These calculated values have been blurred a little, so none is exact.

System: α-Co2Si(001) deposited on trirutile-type Bi2MgO6(101) (remark: this method failed a lab check: a barrier's change between two metals on one substrate); functional: approximate r²SCAN+rVV10 with HSE06 band edges; electron injection barrier: about -1.04 eV.
The approximate r²SCAN with HSE06 band edges result for the electron injection barrier of the VRh–diamond(001) interface (remark: this method failed its lab check) is about 3.66 eV.
As for a TaS2 contact to MoS2 monolayer (remark: this method failed a lab check: a barrier's change between two contacts, against spectra), the electron injection barrier with approximate r²SCAN+rVV10 with HSE06 band edges comes out at 1.48 eV.
According to approximate r²SCAN+rVV10 with HSE06 band edges, the electron injection barrier for tetragonal ZrH2(101) deposited on orthorhombic BaPdS2(010) (remark: this method failed a lab check: a barrier's change between two metals on one substrate) equals 0.31 eV.
